Machine-learning estimates, not calculations

Within ML-estimated DFT-HSE06, the (Fe_Hf + Y_Hf) complex in polar orthorhombic hafnium oxide in Pca21 (remark: shallow levels aren't counted) is found to have a transition level below conduction band (+2/+1) of 5.78 eV.